At the ML-r2SCAN+rVV10 level, AgTa4Se6N2 in C2/m shows a predicted E_gap of 0.00 eV.
According to ML-r2SCAN+rVV10 with HSE06 band edges, the Ru (101̄0)–1L-PtS₂ interface (remark: this method failed a lab check) has a Schottky barrier to the conduction band of 1.60 eV.
At the ML-HSE06 level, monoclinic RbLiTiF₆ (rubidium lithium titanium fluoride) in P2₁/c shows a predicted E_gap of 7.10 eV.
According to ML-r²SCAN, Ba2NdSbO6 in P21/c (remark: without LO-TO splitting) has a highest Γ-point phonon frequency of 734 1/cm.
At the ML-r²SCAN level, triclinic AgZn₃GaS₅ (silver zinc gallium sulfide) in P1 shows an ε∞ of 5.75.
According to ML-DD-RSH-CAM, interstitial La in LaOF in P4/nmm (remark: further charges may be stable) has a (+/0) charge transition level above the VBM of 6.21 eV.
At the ML-r2SCAN+rVV10 level, KTbS₂ (101̄4) with a CuScO₂ (101̄0) overlayer (remark: this method failed a lab check) shows a work of separation of 0.71 J m-2.
According to ML-r²SCAN, Na-doped Al at 850 K has a Gibbs energy of GB segregation of -0.76 eV.